Neural-network predictions for known or invented materials.

ML-r²SCAN with hybrid band edges predicts that a film of a-LaS on monolayer MoSe₂ (remark: a learned potential made the glass; this method failed a lab check) has an electron injection barrier of 1.96 eV.

ML-r²SCAN with hybrid band edges gives a film of a-Ti₀.₉Hf₀.₁O₁.₁ on Ge (remark: a learned potential made the glass; this method failed a lab check) an electron injection barrier of 1.38 eV.

ML-r²SCAN with hybrid band edges predicts that a film of a-Ti₀.₆Si₀.₄O₂ on InGaAs₂ (remark: a learned potential made the glass; this method failed a lab check) has an electron injection barrier of 2.13 eV.

ML-r²SCAN with hybrid band edges gives a film of a-P₀.₅Si₀.₅O₁.₃₇N₀.₅₉ on 4H-SiC (remark: a learned potential made the glass; this method failed a lab check) an electron injection barrier of 3.47 eV.